ML-r2SCAN predicts that LiCdAuI₃F₃ in No. 2 has an effective mass of a hole (m*h) of 1.0 m₀.
ML-r2SCAN predicts that SrTi3Cu2O8 in P-1 has an effective mass of a hole (m*h) of 8 m₀.
ML-r²SCAN+U predicts that BaLaCoO₄ in No. 63 has an effective mass of a hole (m*h) of 3.2 m₀.
ML-r2SCAN predicts that Ba5Sn2O9 in C2 has an effective mass of a hole (m*h) of 7 m₀.
ML-r2SCAN gives Ag₅H₇Se₄O₁₈ in No. 2 an effective mass of a hole (m*h) of 12 m₀.
ML-r2SCAN predicts that AgCuFe₂Se₄ in No. 82 has an effective mass of a hole (m*h) of 1.2 m₀.
ML-r2SCAN gives BaYCuSe3 in Pnma an effective mass of a hole (m*h) of 0.9 m₀.
ML-r2SCAN gives Ag₂CuSi₄O₁₀ in No. 2 an effective mass of a hole (m*h) of 15 m₀.
ML-r²SCAN+U predicts that Zn(PtO)₂(PO₄)₂ in No. 14 has an effective mass of a hole (m*h) of 4 m₀.
ML-r2SCAN predicts that Sc4Ti3Si3O18 in C2/c has an effective mass of a hole (m*h) of 5 m₀.
ML-HSE06 with spin-orbit coupling where it matters, averaged at 300 K, over all directions gives AgGeH2SI3 in Cc (carriers: holes) a direction-averaged hole mass from HSE06 of 0.7 m₀.
ML-r²SCAN+U gives Rb₂UCl₅F in No. 8 an effective mass of a hole (m*h) of 27 m₀.
ML-r2SCAN predicts that In2F3 in P21/c has an effective mass of a hole (m*h) of 1.2 m₀.
ML-r²SCAN+rVV10 gives K4AgBr5 in I4 an effective mass of a hole (m*h) of 4 m₀.
ML-r²SCAN+rVV10 gives AgCuPO4 in C2/m an effective mass of a hole (m*h) of 4 m₀.
ML-r²SCAN+rVV10 predicts that SrCa₂SnS₄ in No. 10 has an effective mass of a hole (m*h) of 0.8 m₀.
ML-r²SCAN+U gives MgNiZrO₄ in No. 91 an effective mass of a hole (m*h) of 6 m₀.
ML-r2SCAN gives EuMgSnPO7 in P21/c an effective mass of a hole (m*h) of 11 m₀.
ML-r2SCAN gives BaSiN₂ in No. 15 an effective mass of a hole (m*h) of 1.7 m₀.
ML-r2SCAN predicts that BiGaF₆ in No. 148 has an effective mass of a hole (m*h) of 1.8 m₀.
ML-r²SCAN+U predicts that BaAg₂SnTa₂O₈ in No. 15 has an effective mass of a hole (m*h) of 1.7 m₀.
ML-r²SCAN+rVV10 gives Li₂HgBr₄ in No. 82 an effective mass of a hole (m*h) of 2.3 m₀.
ML-r2SCAN gives Cs₂CaMgZrSnHg in No. 63 an effective mass of a hole (m*h) of 1.0 m₀.
ML-r2SCAN gives BaMg₃TiN₄ in No. 8 an effective mass of a hole (m*h) of 1.9 m₀.
ML-r²SCAN+U gives Mg₃VO₄ in No. 221 an effective mass of a hole (m*h) of 6 m₀.
ML-r2SCAN gives Gd₂GeAl₂O₈ in No. 1 an effective mass of a hole (m*h) of 8 m₀.
ML-r²SCAN+rVV10 predicts that (Se₄H₈N₁₀)Cl₂·2H₂O in No. 2 has an effective mass of a hole (m*h) of 4 m₀.
ML-r²SCAN+rVV10 gives C₁₁H₁₁IrN₂O₃S in No. 2 an effective mass of a hole (m*h) of 7 m₀.
ML-r²SCAN+rVV10 gives CsNa₂As in No. 59 an effective mass of a hole (m*h) of 1.1 m₀.
ML-r²SCAN+U gives Rb₂FeSi₃O₉ in No. 2 an effective mass of a hole (m*h) of 7 m₀.
ML-r²SCAN+U predicts that AgPdFe(PO4)F in Pnma has an effective mass of a hole (m*h) of 3.0 m₀.
ML-r²SCAN+rVV10 gives Dy₂TiCuTe₆O₁₈ in No. 1 an effective mass of a hole (m*h) of 18 m₀.